Surrogate-model predictions for materials that may not exist

We ran ML-r2SCAN+rVV10 with HSE06 band edges on trigonal CaZn2As2 (0001) deposited on cubic Ge (111), coincidence cell 3 and found that its valence-band offset (film minus the substrate) is -0.22 eV.
We ran ML-r2SCAN+rVV10 with HSE06 band edges on hexagonal ZnO (10-10) deposited on cubic RuS2 (100) and found that its valence-band offset (film minus the substrate) is -0.86 eV.
We ran ML-r2SCAN+rVV10 with HSE06 band edges on R-3c TeO3(01-12) on P63/mmc WS2(0001) and found that its valence-band offset (film minus the substrate) is -2.97 eV.
When cubic Ho2O3 (110) deposited on trigonal BiPO4 (10-10) is calculated with ML-r2SCAN+rVV10 with HSE06 band edges (remark: 4f levels left out), the valence-band offset (film minus the substrate) is 0.70 eV.
We ran ML-r2SCAN+rVV10 with HSE06 band edges on orthorhombic LaGaO3 (100) deposited on hexagonal BN (0001) and found that its valence-band offset (film minus the substrate) is -0.95 eV.
When cubic SrO (100) deposited on tetragonal CuInSe2 (101) is calculated with ML-r2SCAN+rVV10 with HSE06 band edges, the valence-band offset (film minus the substrate) is -0.87 eV.
When rhombohedral In6WO12 (11-20) deposited on tetragonal BaWO4 (001) is calculated with ML-r2SCAN+rVV10 with HSE06 band edges, the valence-band offset (film minus the substrate) is 1.07 eV.
When hexagonal ZnO (10-10) deposited on tetragonal SrTiN2 (001) is calculated with ML-r2SCAN+rVV10 with HSE06 band edges, the valence-band offset (film minus the substrate) is -1.39 eV.
We ran ML-r2SCAN+rVV10 with HSE06 band edges on trigonal SrZn2P2 (0001) deposited on cubic Ar (111) and found that its valence-band offset (film minus the substrate) is 6.27 eV.
When orthorhombic SrCaSi (001) deposited on cubic GaAs (100), coincidence cell 2 is calculated with ML-r2SCAN+rVV10 with HSE06 band edges, the valence-band offset (film minus the substrate) is 0.17 eV.
When tetragonal BaTiO3 (110) deposited on orthorhombic BaCeO3 (001) is calculated with ML-r2SCAN+rVV10 with HSE06 band edges, the valence-band offset (film minus the substrate) is -0.17 eV.
When cubic CsF (100) deposited on Ag2SrSiS4 (001) [I-42m] is calculated with ML-r2SCAN+rVV10 with HSE06 band edges, the valence-band offset (film minus the substrate) is -2.67 eV.
When antifluorite Na2O (111) deposited on PbFCl-type LaSF (001) is calculated with ML-r2SCAN+rVV10 with HSE06 band edges, the valence-band offset (film minus the substrate) is 1.56 eV.
When cubic PbTiO3 (110) deposited on tetragonal InGaP2 (100) [zincblende (110)] is calculated with ML-r2SCAN+rVV10 with HSE06 band edges, the valence-band offset (film minus the substrate) is -1.97 eV.
We ran ML-r2SCAN+rVV10 with HSE06 band edges on P-3m1 SnS2(0001) on Cmc21 Si2N2O(010) and found that its valence-band offset (film minus the substrate) is -0.21 eV.
When rhombohedral LaAlO3 (01-12) deposited on tetragonal BiOBr (001) is calculated with ML-r2SCAN+rVV10 with HSE06 band edges, the valence-band offset (film minus the substrate) is 1.99 eV.
We ran ML-r2SCAN+rVV10 with HSE06 band edges on F-43m BP(110) on Pnma Sb2S3(100) and found that its valence-band offset (film minus the substrate) is 0.42 eV.
When SiO2 (101) [I-42d] deposited on tetragonal Sm2O2Te (101) is calculated with ML-r2SCAN+rVV10 with HSE06 band edges (remark: 4f levels left out), the valence-band offset (film minus the substrate) is -4.91 eV.
When cubic GaAs (110) deposited on tetragonal AlInAs2 (100) [zincblende (110)] is calculated with ML-r2SCAN+rVV10 with HSE06 band edges, the valence-band offset (film minus the substrate) is 0.21 eV.
We ran ML-r2SCAN+rVV10 with HSE06 band edges on tetragonal Zn3P2 (100) deposited on monoclinic Ba2Bi2O5 (100) and found that its valence-band offset (film minus the substrate) is 1.86 eV.
When monoclinic Ga4GeO8 (20-1) deposited on tetragonal BaTiO3 (100) is calculated with ML-r2SCAN+rVV10 with HSE06 band edges, the valence-band offset (film minus the substrate) is -2.04 eV.
When P63/mmc CuAlO2(11-20) on P63/mmc WSe2(0001) is calculated with ML-r2SCAN+rVV10 with HSE06 band edges, the valence-band offset (film minus the substrate) is -0.36 eV.
We ran ML-r2SCAN+rVV10 with HSE06 band edges on cubic K2O (111) deposited on fluorite-type HgF2 (110) and found that its valence-band offset (film minus the substrate) is 1.88 eV.
When F-43m TbNiSb(110) on Pm-3m BaSnO3(100) is calculated with ML-r2SCAN+rVV10 with HSE06 band edges (remark: 4f levels left out), the valence-band offset (film minus the substrate) is 3.20 eV.
We ran ML-r2SCAN+rVV10 with HSE06 band edges on rhombohedral KTbS2 (0001) deposited on tetragonal AlInAs2 (100) [zincblende (110)] (remark: 4f levels left out) and found that its valence-band offset (film minus the substrate) is 0.97 eV.
We ran ML-r2SCAN+rVV10 with HSE06 band edges on cubic CaS (100) deposited on monoclinic B4C (010) and found that its valence-band offset (film minus the substrate) is -0.83 eV.
When cubic KMgF3 (100) deposited on trigonal SnSe2 (0001) is calculated with ML-r2SCAN+rVV10 with HSE06 band edges, the valence-band offset (film minus the substrate) is -2.56 eV.
When trigonal MgI2 (0001) deposited on trigonal SrSb2O6 (10-11) is calculated with ML-r2SCAN+rVV10 with HSE06 band edges, the valence-band offset (film minus the substrate) is 1.78 eV.
We ran ML-r2SCAN+rVV10 with HSE06 band edges on antifluorite Li2O (111) deposited on trigonal Te (10-10) and found that its valence-band offset (film minus the substrate) is -1.15 eV.
We ran ML-r2SCAN+rVV10 with HSE06 band edges on orthorhombic P (010) deposited on tetragonal Ga2AsP (100) [zincblende (110)] and found that its valence-band offset (film minus the substrate) is 0.64 eV.
When rhombohedral ZrCl2 (0001) deposited on 6H SiC (0001)B is calculated with ML-r2SCAN+rVV10 with HSE06 band edges, the valence-band offset (film minus the substrate) is 0.89 eV.
When trigonal SrZn2P2 (10-11) deposited on tetragonal PtS (100) is calculated with ML-r2SCAN+rVV10 with HSE06 band edges, the valence-band offset (film minus the substrate) is 0.25 eV.